Estimated by a model fitted to DFT

{"formula": "F-43m CdSe(111)A on R-3m Ca2PI(0001)", "xc": "ML-estimated r²SCAN+rVV10", "ideal work of separation [J/m²]": 0.67}
{"formula": "hexagonal Zr₅Si₃(101̄0) with a C15 NdPt₂(110) overlayer", "xc": "ML-estimated r²SCAN+rVV10", "ideal work of separation [J/m²]": 4.12}
{"formula": "monoclinic Te₂O₅(101̄) with a rhombohedral RbHoSe₂(101̄4) overlayer", "xc": "ML-estimated r²SCAN+rVV10", "ideal work of separation [J/m²]": 0.95}
{"formula": "hexagonal MgB₂(101̄1) with a tetragonal Ni₃P(110) overlayer", "xc": "ML-estimated r²SCAN+rVV10", "ideal work of separation [J/m²]": 2.66}
{"formula": "Fm-3m TaC(100) on R-3m B6P(10-11)", "xc": "ML-estimated r²SCAN+rVV10", "remark": "this method failed a lab check: work of separation", "ideal work of separation [J/m²]": 2.04}
{"formula": "trigonal ZrS₂(0001) with an α-Pa(110) overlayer", "xc": "ML-estimated r²SCAN+rVV10", "remark": "this method failed a lab check: work of separation", "ideal work of separation [J/m²]": 2.19}
{"formula": "I4/mcm Nb5Si3(101) on P2/c GdTaO4(001)", "xc": "ML-estimated r²SCAN+rVV10", "remark": "this method failed a lab check: work of separation", "ideal work of separation [J/m²]": 1.83}
{"formula": "P63/mmc Sr(0001) on Fm-3m SrS(100)", "xc": "ML-estimated r²SCAN+rVV10", "remark": "this method failed a lab check: work of separation", "ideal work of separation [J/m²]": 0.47}
{"formula": "cubic Fe(111) with a cubic Co₂MnSi(111) overlayer", "xc": "ML-estimated r²SCAN+rVV10", "ideal work of separation [J/m²]": 5.92}
{"formula": "Fm-3m NdTe(100) on Cmcm Pd3Te2(010)", "xc": "ML-estimated r²SCAN+rVV10", "ideal work of separation [J/m²]": 1.57}
{"formula": "rhombohedral YOF(0001) with a monoclinic ZnWO₄(110) overlayer", "xc": "ML-estimated r²SCAN+rVV10", "ideal work of separation [J/m²]": 0.63}
{"formula": "cubic Li₂S(110) with a hexagonal InN(112̄0) overlayer", "xc": "ML-estimated r²SCAN+rVV10", "ideal work of separation [J/m²]": 0.82}
{"formula": "Mn5Si3-type Y₅Si₃(0001) with a trigonal Ti₃O(0001) overlayer", "xc": "ML-estimated r²SCAN+rVV10", "ideal work of separation [J/m²]": 3.11}
{"formula": "film of W(110) on B-terminated ScB₂(0001)", "xc": "ML-estimated r²SCAN+rVV10", "remark": "this method has passed no lab check, and failed one on pairs that react", "ideal work of separation [J/m²]": 6.47}
{"formula": "P42/mnm MgH2(110) on I-42m Ag2BaGeS4(001)", "xc": "ML-estimated r²SCAN+rVV10", "ideal work of separation [J/m²]": 0.66}
{"formula": "Cmcm Y3Ge4(001) on Cmce BaSiN2(010)", "xc": "ML-estimated r²SCAN+rVV10", "remark": "this method failed a lab check: work of separation", "ideal work of separation [J/m²]": 0.53}